Formula	Space group	System	Method	Remark	Result
glassy Si0.44Sr0.36Y0.2O0.92N0.413	-	-	ML-HSE06	a learned potential made the glass	predicted gap with tail states 3.81 eV
Sn2Cu2Ga3Sr10	C2/m	-	ML-r2SCAN	-	energy of formation -0.38 eV/atom
BiKSiSe4	Imma	-	ML-r2SCAN	-	electronic permittivity 6.70
Ti2AlC/indium phosphide (100)	-	-	ML-r2SCAN	-	interface energy -0.41 J/m²
β-Ga0.5Al1.5O3/β-Ga0.75Al1.25O3 heterostructure, (001) orientation, at the in-plane lattice constant of β-Al0.5Ga1.5O3	-	-	an ML model of a dielectric-dependent hybrid + spin-orbit coupling	this method failed a lab check	electron barrier from the first layer into the second -0.18 eV
In2Ag2Se3S	C2	neutral missing silver atom (v(Ag)), Ag-rich regime	ML-r²SCAN+rVV10	-	defect formation energy 0.73 eV
TaOI2Cl	C2/m	-	ML-HSE06	-	predicted band gap 1.98 eV
Sr2MgMoO6	Fm-3m	-	ML-r2SCAN	-	electronic permittivity 4.38
Rh3Sb	Pm-3m	-	ML-r2SCAN	-	plasma frequency 3.57 eV
a-SiO2/a-HfO2 (oxide layer: 75% Yb + 25% Po)	-	-	ML-r2SCAN	a learned potential made the glass; this method failed a lab check; the HfO2 is largely crystalline	threshold shift -0.600 V
HfCsPS5	Pmm2	-	ML-r²SCAN+rVV10	-	energy of formation -1.19 eV/atom
Ca7SbSn16Se32	P1	-	ML-r2SCAN	-	predicted band gap 0.00 eV
indium phosphide (110)/AlInAs2(100) [zincblende (110)] heterojunction	-	-	ML-r²SCAN+rVV10 with HSE06 band edges	-	valence offset (film less substrate) -0.31 eV
amorphous Ge62In26Te12	-	-	ML-r²SCAN+rVV10	a learned potential made the glass	density 5.83 g/cm³
cubic zinc sulfide (110) grown on YAG(100)	-	-	ML-r²SCAN+rVV10	this method failed a lab check	work of separation 1.04 J/m²
PdBa6P2N	P2_1/c	(0 1 1) surface	ML-r2SCAN	-	work function 2.23 eV
glassy 72Sc2O3·28La2O3	-	-	ML-r²SCAN with HSE06's shift	a learned potential made the glass; this method failed a lab check	predicted Tauc gap 5.32 eV
CdSe/Cd0.3125Mg0.6875Se on CdS0.5Te0.5(001)	-	-	ML-HSE06 + spin-orbit coupling	this method failed a lab check	hole barrier from the first layer into the second 0.41 eV
glassy Ge0.58Al0.24La0.18O1.258N0.355	-	-	an ML model of a learned potential	-	density 4.32 g/cm³
Mn2CuTi	Fm-3m	-	ML-r2SCAN	-	bulk modulus 102 GPa
rubidium sulfide (110) grown on CuBSe2(110)	-	-	ML-r²SCAN+rVV10	this method failed a lab check	work of separation 0.61 J/m²
Al3Sn on amorphous HfSiO4	-	-	ML-r2SCAN	a learned potential made the glass; this method failed a lab check	effective work function 4.03 eV
SnGaSr2P	P2_1/m	-	ML-r2SCAN	-	mean lattice thermal conductivity with one isotope of each element at 300 K by the Boltzmann equation in r2SCAN 2.15 W/(m K)
Ir6PtZn2	P42/mnm	(301) surface	ML-RPBE	-	adsorption energy of CO by RPBE -1.91 eV
TaEr3S7	C222_1	-	ML-HSE06	-	electronic permittivity 7.29
NbZn2Mg2Na3S8	P-4	(1 1 0) surface	ML-r2SCAN	-	ionization energy 5.31 eV
Ce2In32Te15Se31	Pm	-	ML-HSEsol	-	predicted band gap 1.45 eV
monolayer PbI2 on NbN(100)	-	-	ML-r²SCAN+rVV10	-	unrelaxed work of separation 1.02 J/m²
AgZn2GaSe4	I-42m	Li on Zn's site	ML-r²SCAN with HSE06 band edges	further charges may be stable	transition level above valence band (0/-1) 0.09 eV
Ta2Si	Pnma	(1 0 1) surface	ML-r2SCAN	-	work function 4.33 eV
Ga2Ge7	Pmma	Ge/Ga site exchange, charge: 0	ML-r2SCAN	-	energy to exchange two nearby atoms 0.26 eV
Mo2TaMg2N7	P6_3/mmc	-	ML-r2SCAN	-	electronic permittivity 10.6